Estimates for ideal, clean interfaces

Within ML-estimated r2SCAN+rVV10, Pm-3m TiTc(110) on P63/mmc ZrNi3(10-10) is found to have an ideal work of separation of 4.6 J m⁻².

Within ML-estimated r2SCAN+rVV10, P21/c BaO2H2(001) on I4/mcm CsN3(100) is found to have an ideal work of separation of 0.5 J m⁻².

Pbam Ru5Si3(010) on R32 Ni3S2(10-11) was studied in ML-estimated r2SCAN+rVV10, where its ideal work of separation equals 2.4 J m⁻².

an Al (111) (Fm-3m)/CoGe (001) (C2/m) junction was studied in ML-estimated r2SCAN+rVV10, where its ideal work of separation equals 3.4 J m⁻².

a V6Si5 (011) (Ibam)/Pd4Se (110) (P-421c) junction was studied in ML-estimated r2SCAN+rVV10, where its ideal work of separation equals 4 J m⁻².

a V3B4 (001) (Immm)/Mo2GaC (10-12) (P63/mmc) junction was studied in ML-estimated r2SCAN+rVV10, where its ideal work of separation equals 5.1 J m⁻².

Within ML-estimated r2SCAN+rVV10, a Co (110) (Fm-3m)/Ca (110) (Fm-3m) junction is found to have an ideal work of separation of 2.7 J m⁻².

SnO2 (101) (rutile type) covered by Ag (111) was studied in ML-estimated r2SCAN+rVV10 (remark: this method failed a lab check: a work of adhesion's change between two substrates), where its ideal work of separation equals 1.3 J m⁻².

Within ML-estimated r2SCAN+rVV10, a Rh2S3 (001) (Pbcn)/KHoS2 (10-14) (R-3m) junction is found to have an ideal work of separation of 0.8 J m⁻².

a Ba5Ta4O15 (0001) (P-3m1)/K3P (10-10) (P63/mmc) junction was studied in ML-estimated r2SCAN+rVV10, where its ideal work of separation equals 1 J m⁻².

Within ML-estimated r2SCAN+rVV10, I-43d Bi4Si3O12(110) on F-43m BeSe(110) is found to have an ideal work of separation of 0.8 J m⁻².

Within ML-estimated r2SCAN+rVV10, Fm-3m Cu(110) on Fdd2 PtF4(110) (remark: this method failed a lab check: work of separation) is found to have an ideal work of separation of 2.5 J m⁻².